## Ru(11-20)/1L GaS
ML-r2SCAN+rVV10 results
unrelaxed work of adhesion: 1.66 J/m²